Estimated by a model fitted to DFT

According to estimated HSE06, substitutional Mg on the Si site with Cu at an interstitial site as its nearest neighbour in α-quartz SiO2 (P3221) (remark: shallow levels aren't counted) has a 0/-1 level relative to the VBM of 2.83 eV. At the ML-HSE06 level, substitutional P on the Hf sublattice paired with Si substituting for Hf in polar orthorhombic HfO2 (remark: shallow levels aren't counted) shows a thermodynamic charge transition level (-3/-5) from the valence band of 5.41 eV.